Properties predicted by machine learning for possibly hypothetical materials (not first-principles results)

crystal	space group	theory	shear modulus of elasticity [GPa]
Sc₂MgAg	P4/mmm	ML-DFT-r2SCAN	31.3
AgNb₂S₄	Fd-3m	ML-r²SCAN+rVV10	21.1
Ni8AlB15O32	P1	ML-r²SCAN+U	122
La₂VN₂	C2/m	ML-DFT-r2SCAN	53
DyCu₂Al₅	Immm	ML-DFT-r2SCAN	67
TlPa₂MoO₆	Amm2	ML-DFT-r2SCAN	51
CsRbSiTe₃	C2/m	ML-r²SCAN+rVV10	5.1
LiHg2AlTe4	I-4	ML-r²SCAN+rVV10	14.0